These calculated values have been blurred a little, so none is exact.

With the approximate r2SCAN meta-GGA functional, the energy to transfer the dopant from the In0.5Ga0.5P interior to the interface for Sb replacing As or P at the interface of In0.5Ga0.5P grown on GaAs(001) (areal density 0.78 × 10¹⁴ cm⁻²) works out to -0.09 eV.
For a C(i)-C(i) pair in C (carbon) (#227), the (+/0) CTL above the VBM expected from approximate HSE06 hybrid DFT is about 0.48 eV.
Approximate r2SCAN+rVV10 with HSE06 band edges puts the electron barrier height for the Ti-terminated PbTiO3 (100)/Al (111) interface at 0.43 eV.
For the change in n-type Schottky barrier height of C substituting for Si in atomic layer 1 of the interface between amorphous Ti0.33Si0.67 and Si (site 2, coordinated by 1 Ti and 4 Si, sample 3), approximate r2SCAN (VASP, relaxed) yields about 0.04 eV.
With approximate r2SCAN meta-GGA, the partition energy in Si0.5Ge0.5 relative to Ge for Bi_Ge or Bi_Si at the Si0.5Ge0.5/Ge(001) heterointerface (areal density 1.55 × 10¹⁴ cm⁻²) (remark: the alloy is an ordered stand-in) is about -0.12 eV.
This section concerns the monoclinic HfZrO4 (001) [ferroelectric hafnia (100)]/LuNbO4 (010) interface, whose valence band offset Ev(HfZrO4) − Ev(LuNbO4) in approximate r2SCAN+rVV10 with HSE06 band edges is 0.36 eV.
Within the approximate HSE06 hybrid DFT approximation, the binding energy (neutral defects, positive = bound) for F on O's site next to N on O's site in rhombohedral LaAlO3 (R-3c) takes the value about 3.67 eV.
Modelling Al on Si's site next to Se on Si's site in diamond cubic Si (Fd-3m) with approximate HSE06 hybrid DFT, one finds that the binding energy (neutral defects, positive = bound) is 1.9 eV.
Density functional theory with approximate r2SCAN+rVV10 with HSE06 band edges puts the conduction band offset Ec(CoO) − Ec(Al4CO4) for Fm-3m CoO(100) on Cmc21 Al4CO4(010) at about 1.00 eV.
With exchange and correlation described by approximate r2SCAN meta-GGA, the minimum computed energy of the pair at 4.3 Å relative to the pair at its shortest separation (total charge +2) for a Hf(In)-F(O) pair in bixbyite diindium trioxide is -0.23 eV.
The short answer is that the approximate PBE0 (+/0) CTL above the VBM for a P(Si)-Al(Si) pair in ZrSiO4 (zirconium(IV) silicate) (#141) is 0.98 eV.
Using approximate HSE06 hybrid DFT, we find that the (+/0) CTL above the VBM for a H(i)-Zn(Sn) pair in cassiterite (tin(IV) oxide) (remark: the host may rearrange around Zn_Sn–H_i(+1)) is about 0.8 eV.
Note that the approximate r2SCAN meta-GGA Gibbs energy of GB segregation for Zr solute in Ta at 700 K is -0.86 eV.
For vacancy-mediated Al diffusion on the Ta sublattice in bcc elemental tantalum (#229), we find the approximate r2SCAN meta-GGA Ea for diffusion to be about 3.73 eV.
The approximate r2SCAN+rVV10 with HSE06 band edges number for the conduction band offset Ec(HfS2) − Ec(SbI3) of HfS2 on SbI3 is about -1.26 eV.
For reference, the approximate r2SCAN meta-GGA (0/−) CTL above the VBM for a Si(Hf)-Sc(Hf) pair in ordered Hf0.5Zr0.5O2 (#7, modeled as an ordered alloy) is 0.32 eV.
For In hopping between interstitial positions in diamond-cubic elemental silicon (#227, q=+1), the approximate r2SCAN meta-GGA Em (3D) is 1.1 eV.
